Machine-learning estimates for materials that may not exist (not first-principles results):

Calculations on P63/mmc MnTe(0001) on P63/mmc WSe2(0001) with ML-r²SCAN+rVV10 with HSE06 band edges yield a valence-band edge of MnTe above that of WSe2 of -0.53 eV.
Calculations on a tetragonal ZnF2(100)/cubic IrP3(100) junction with ML-r²SCAN+rVV10 with HSE06 band edges yield a valence-band edge of ZnF2 above that of IrP3 of -4.82 eV.
With ML-r²SCAN+rVV10 with HSE06 band edges, we obtain for an orthorhombic Sc2S3(001)/monoclinic HfS3(001) junction a valence-band edge of Sc2S3 above that of HfS3 of 1.13 eV.
Calculations on a cubic Si(100)/tetragonal SrAu2O4(112) junction with ML-r²SCAN+rVV10 with HSE06 band edges yield a valence-band edge of Si above that of SrAu2O4 of 1.59 eV.
Calculations on a monoclinic Bi2O3(11-1)/hexagonal GaS(0001) junction, lattice match 2 with ML-r²SCAN+rVV10 with HSE06 band edges yield a valence-band edge of Bi2O3 above that of GaS of 0.50 eV.
Calculations on a trigonal GaPO4(10-12)/hexagonal ZnO(10-10) junction with ML-r²SCAN+rVV10 with HSE06 band edges yield a valence-band edge of GaPO4 above that of ZnO of -1.85 eV.
Calculations on an α-CdP2(100)/monoclinic ZrO2(11-1) junction with ML-r²SCAN+rVV10 with HSE06 band edges yield a valence-band edge of CdP2 above that of ZrO2 of 2.97 eV.
With ML-r²SCAN+rVV10 with HSE06 band edges, we obtain for a hexagonal MoS2(0001)/monoclinic MgGeO3(110) junction a valence-band edge of MoS2 above that of MgGeO3 of 2.43 eV.